Rough figures, taken from calculations and perturbed at random.

Approximate r²SCAN | antimony substituted for germanium or silicon at the interface of Si0.75Ge0.25 grown on Si(110) (at a coverage of 0.6 × 10¹⁴ atoms cm⁻²) (remark: the alloy is an ordered stand-in) | interface segregation energy with respect to a bulk-like site in Si0.75Ge0.25 | about 0.09 eV
Entry for the MgI2/TiNBr vdW heterojunction (remark: this method failed a lab check: barrier for holes): approximate r2SCAN+rVV10 with HSE06 band edges hole barrier from TiNBr into MgI2 = about -0.1 eV.
Q: What is the approximate HSE change in the band discontinuities (Si0.75Ge0.25 minus silicon) for O as an interstitial at the interface of Si0.75Ge0.25 on Si(110) (1.19×10¹⁴ per cm²) (remark: the alloy is an ordered stand-in)? A: 0.0 eV.
With the approximate r2SCAN (VASP, relaxed, force limit: 0.01) functional, the E_seg relative to the bulk for the sulfur dopant on germanium site 8 (surrounded by 9 Ti) in the film of an a-Ti0.62(Si,Ge)0.38-on-Si0.5Ge0.5 contact (sample 3) works out to about -2.93 eV.
If approximate HSE is used for Mn incorporated on Ga or In sites at the In0.5Ga0.5As/InP(001) heterojunction interface (at a coverage of 1.43 × 10¹⁴ atoms cm⁻²), the resulting ΔE (substituting for Ga in bulk In0.5Ga0.5As, relative to the main interface site) is 0.00 eV.
The approximate r²SCAN prediction for the intergranular segregation free energy of Ag solute in Ti at 750 K is -0.22 eV.
Next is Na_i at the Si0.5Ge0.5/Ge(001) heterointerface (at a coverage of 1.55 × 10¹⁴ atoms cm⁻²) (remark: the alloy is an ordered stand-in), where approximate HSE puts the dopant energy difference (Si0.5Ge0.5 interior minus Ge interior) at 0.00 eV.
At the approximate r2SCAN+rVV10 with HSE06 band edges level, the hole barrier from ScNiSb into BaSe for cubic ScNiSb(110) deposited on cubic BaSe(100) is about 2.26 eV.
This section concerns trigonal ZrS2(0001) deposited on trigonal SrGeTeO6(0001), whose electron barrier from SrGeTeO6 into ZrS2 in approximate r2SCAN+rVV10 with HSE06 band edges is about -3.56 eV.
The hole barrier from Bi2Se3 into BaSb2O6 that approximate r2SCAN+rVV10 with HSE06 band edges assigns to rhombohedral Bi2Se3(0001) deposited on trigonal BaSb2O6(11-20) is about 2.1 eV.
Within the approximate r²SCAN approximation, the interface segregation energy with respect to a bulk-like site in Al0.25Ga0.75N for In in place of Al or Ga at the interface of Al0.25Ga0.75N on GaN(0001) (0.71×10¹⁴ per cm²) takes the value -0.03 eV.
In this work, the pair binding energy for neutral pair from neutral constituents (positive means attraction) for a sodium–sodium defect pair (Na_Sr–Na_Sr) in antiferrodistortive SrTiO3 (remark: sensitive to the host's soft mode; the perfect host can distort, which the reference lacks; the host may rearrange around Na_Sr–Na_Sr(0)) at the approximate HSE level is 0.95 eV.
The approximate HSE number for the pair binding energy for Fermi level at the conduction band minimum (positive means attraction) of a silicon–carbon defect pair (Si_Ge–C_Ge) in diamond-cubic Ge (Fd-3m, No. 227) is about 0.51 eV.
Applied to cubic LaAlO3(110) deposited on monoclinic VS4(010), approximate r2SCAN+rVV10 with HSE06 band edges gives the hole barrier from LaAlO3 into VS4 as about -2.1 eV.
At the approximate r2SCAN+rVV10 with HSE06 band edges level, the hole barrier from Ac2O3 into InSiTe3 for trigonal Ac2O3(0001) deposited on trigonal InSiTe3(0001) is about -0.1 eV.
Our approximate HSE estimate of the metastable acceptor level (0/−) below E_c for a hydrogen–strontium defect pair (H_i–Sr_Hf) in ordered Hf0.5Zr0.5O2 (Pc, No. 7, modeled as an ordered alloy) is 4.6 eV.
What does approximate r2SCAN (Ansatz, on a learned potential's structure, mesh ang: 32) give for the energy of segregation per defect of a Σ13(320) GB in Rh with S_i (site 1) + Si_Rh (roomy site) + P_Rh (tight site)? about -1.02 eV.
